1. Ba₂O₇SrZr₂ (I4/mmm, #139), (112) slab, from the bulk band edges: ML-HSE ionization energy 5.07 eV
2. amorphous As29Ge3Te64S4: ML-r²SCAN+D3 (remark: a learned potential made the glass) formation energy 0.10 eV/atom
3. Mg₅Rh₆Sn (Immm, #71): ML-r²SCAN estimated band gap 0.00 eV
4. amorphous Ge₉As₁₃Te₃₀Se₄₈: ML-r²SCAN+D3 (remark: a learned potential made the glass) formation energy 0.00 eV/atom
5. Cu₃Se₃Si (R3̄, #148): ML-r²SCANh static dielectric constant 11.3
6. interface of In₀.₁₂₅Al₀.₈₇₅As₀.₅P₀.₅ with silicon on a (110) GaAs substrate: ML-HSE06 + SOC (remark: this method failed a lab check) hole barrier from the first layer into the second -0.57 eV
7. PdTe₂Y₆ (P6̄2m, #189), neutral Pd vacancy, Pd-rich: ML-r²SCAN formation energy 2.41 eV
8. ordered Hg₀.₅Cd₀.₅Te₀.₇₅Se₀.₂₅ (C2, #5): ML-r²SCAN+rVV10 estimated band gap 0.25 eV
9. interface of GaP₀.₁₈₇₅As₀.₈₁₂₅ with Al₀.₃₇₅Ga₀.₆₂₅As₀.₈₁₂₅Sb₀.₁₈₇₅ on a (001) InP substrate: ML-HSE06 + SOC (remark: this method failed a lab check) electron barrier from the first layer into the second 0.29 eV
10. Fe₄₆Zr₁₄Co₈B₃₂ glass: ML-r²SCAN (remark: a learned potential made the glass; the modulus is about 15% above a fully relaxed glass's) Young's modulus 179 GPa
11. Fm-3m Th(100) on Fm-3m CaO(100), fit 2: ML-r²SCAN+rVV10 (remark: this method failed a lab check) work of separation 0.85 J/m²
12. Fddd TiSi2(001) on I4/mmm Ba4Sb2O(101): ML-r²SCAN+rVV10 with HSE06 band edges (remark: this method failed a lab check) electron barrier 0.09 eV
13. amorphous (ZnO)₀.₅₈₂(In₂O₃)₀.₂₄₈(Ga₂O₃)₀.₁₇: ML-r²SCAN (remark: a learned potential made the glass) static dielectric constant 13.9
14. KPbClO6 (P6322): ML-r²SCAN electronic permittivity 3.08
15. interface of β-Al₀.₇₅In₀.₅Ga₀.₇₅O₃ with β-Al₁.₅In₀.₂₅Ga₀.₂₅O₃ on a (2̄01) β-Al₀.₅In₀.₅GaO₃ substrate: an ML model of a dielectric-dependent hybrid + SOC (remark: this method failed a lab check) electron barrier from the first layer into the second 0.61 eV
16. Ga₄HfZn₃ (P4/mmm, #123): ML-r²SCAN estimated band gap 0.00 eV